Machine-learning estimates, not calculations

At the estimated r²SCAN+rVV10 level, monoclinic MoO2(10-1) on top of hexagonal WC(11-20) shows a work of separation of 3.62 J/m^2.

At the estimated r²SCAN+rVV10 level, bcc Nb(111) on top of monoclinic Ni3Sn4(001) shows a work of separation of 3.13 J/m^2.

At the estimated r²SCAN+rVV10 level, orthorhombic CaZrO3(001) on top of cubic YNiBi(110) shows a work of separation of 1.08 J/m^2.

At the estimated r²SCAN+rVV10 level, hexagonal LaSeF(0001) on top of hexagonal MoSe2(0001) shows a work of separation of 0.28 J/m^2.

At the estimated r²SCAN+rVV10 level, Fd-3m LaRh2(111) on Pnma SnSe(100) (remark: this method failed a lab check: work of separation) shows a work of separation of 2.22 J/m^2.

At the estimated r²SCAN+rVV10 level, R-3m CuAlO2(11-20) on Pm-3m SrTiO3(100) shows a work of separation of 1.61 J/m^2.

According to estimated r²SCAN+rVV10, L12 NbIr3(110) on top of cubic CoGa(111) has a work of separation of 4.64 J/m^2.

At the estimated r²SCAN+rVV10 level, antiperovskite Ti3InN(100) on top of cubic CdTe(100) (remark: this method failed a lab check: work of separation) shows a work of separation of 1.77 J/m^2.

At the estimated r²SCAN+rVV10 level, P6222 NbGe2(10-10) on Pm-3m Ni3Ge(110) shows a work of separation of 4.36 J/m^2.

At the estimated r²SCAN+rVV10 level, hexagonal TaSi2(0001) on top of C40 TaGe2(0001) shows a work of separation of 4.66 J/m^2.

At the estimated r²SCAN+rVV10 level, tetragonal SrGa4(112) on top of CsCl-type HoHg(110) shows a work of separation of 1.79 J/m^2.

At the estimated r²SCAN+rVV10 level, monoclinic TaAs2(20-1) on top of monoclinic LaVO4(010) (remark: this method failed a lab check: work of separation) shows a work of separation of 0.67 J/m^2.

According to estimated r²SCAN+rVV10, Pm-3n V3Sb(100) on Pm-3m NiAl(111) has a work of separation of 3.89 J/m^2.

At the estimated r²SCAN+rVV10 level, monoclinic In2Ge2O7(110) on top of rock-salt TbN(100) shows a work of separation of 1.83 J/m^2.

According to estimated r²SCAN+rVV10, rhombohedral Bi3Se4(0001) on top of antifluorite K2S(111) (remark: this method failed a lab check: work of separation) has a work of separation of 0.23 J/m^2.

According to estimated r²SCAN+rVV10, monoclinic V2O5(001) on top of trigonal La2O2S(0001) has a work of separation of 0.53 J/m^2.

At the estimated r²SCAN+rVV10 level, rhombohedral GeSb2Te4(0001) on top of orthorhombic AgCu2PS4(010) shows a work of separation of 0.32 J/m^2.

According to estimated r²SCAN+rVV10, orthorhombic CaZrO3(100) on top of tetragonal BiOCl(001) has a work of separation of 0.44 J/m^2.

According to estimated r²SCAN+rVV10, rhombohedral La4Ti3O12(0001) on top of α-BiTaO4(010) has a work of separation of 1.14 J/m^2.

At the estimated r²SCAN+rVV10 level, In(101) on Ni2Si(101) (Co2Si structure) (remark: this method has passed no lab check, and failed one on pairs that react) shows a work of separation of 2.06 J/m^2.

At the estimated r²SCAN+rVV10 level, Pu2C3-type Y2C3(100) on top of δ-UO3(100) (remark: this method failed a lab check: work of separation) shows a work of separation of 3.04 J/m^2.

At the estimated r²SCAN+rVV10 level, tetragonal Ti5Si4(001) on top of cubic LaPd3(100) shows a work of separation of 4.19 J/m^2.

At the estimated r²SCAN+rVV10 level, hexagonal Hf3Al3C5(0001) on top of fcc Co(100) shows a work of separation of 3.52 J/m^2.

At the estimated r²SCAN+rVV10 level, rhombohedral Bi3Se4(0001) on top of monoclinic BiO2(100) (remark: this method failed a lab check: work of separation) shows a work of separation of 0.23 J/m^2.

At the estimated r²SCAN+rVV10 level, P4/nmm LaOF(101) on I41/amd YVO4(100) shows a work of separation of 0.98 J/m^2.

According to estimated r²SCAN+rVV10, A15 Cr3Si(100) on top of MAX-phase Ti2GaN(0001) has a work of separation of 4.98 J/m^2.

According to estimated r²SCAN+rVV10, Pm-3m PdCu3(111) on Pm-3m VRh3(100) has a work of separation of 4.17 J/m^2.

At the estimated r²SCAN+rVV10 level, rhombohedral Ti2O3(0001) on top of cubic Mg2Ge(111) (remark: this method failed a lab check: work of separation) shows a work of separation of 1.46 J/m^2.

At the estimated r²SCAN+rVV10 level, the Tl(0001)/bismite-structured Bi2O3(−101) interface (remark: this method failed a lab check: a work of adhesion's change between two substrates) shows a work of separation of 0.57 J/m^2.

At the estimated r²SCAN+rVV10 level, Mn5Si3-type Y5Si3(0001) on top of α-Ti3SiC2(0001) shows a work of separation of 3.42 J/m^2.

According to estimated r²SCAN+rVV10, cubic Mo3Ga(111) on top of hexagonal Cd(0001) has a work of separation of 2.49 J/m^2.

At the estimated r²SCAN+rVV10 level, fcc Co(110) on top of orthorhombic K2PtS2(011) (remark: this method failed a lab check: work of separation) shows a work of separation of 1.27 J/m^2.